ML-r2SCAN+rVV10 predicts that a-W12Hf9Ge30Sb49 (at.%) (remark: a learned potential made the glass) has a formation energy of 0.12 eV/atom.

ML-HSE06, on the structure from r2SCAN gives Gd3GaO6 in P-1 an electronic permittivity in HSE06 of 3.73.

ML-r2SCAN+rVV10 gives Ca3LaEr2Te6 in C2/m a formation energy of -1.75 eV per atom.

ML-DFT-r2SCAN predicts that Li4NH in I41/a (remark: without LO-TO splitting) has a highest zone-center phonon frequency of 960 cm⁻¹.

ML-DFT-PBEsol predicts that Ni7Ag3Pd6Rh4 in I422 has a bulk modulus of 199 GPa.

ML-DFT-HSE06 predicts that a C_As center in SbAsO3 in P21/c (remark: further charges may be stable) has a transition level above valence band (0/-1) of 1.88 eV.

ML-r2SCAN+rVV10 gives the interchange of one Bi atom and one Fe atom in Fe2Bi5Te8OsSe in Cc (charge: 0) an energy to exchange two nearby atoms of 0.81 eV.

ML-DFT-r2SCAN gives amorphous Fe79Ti19P2 alloy (at.%) (remark: a learned potential made the glass) a formation energy of 0.02 eV/atom.